| crystal | method | remark | mass density ρm [g/cm³] |
|---|---|---|---|
| Co–P glass (88 at.% Co and 12 at.% P) | ML-r2SCAN | a learned potential made the glass | 8.45 |
| Ag–Zr–S glass (32 at.% Ag, 9 at.% Zr and 59 at.% S) | ML-r²SCAN+rVV10 | a learned potential made the glass | 5.09 |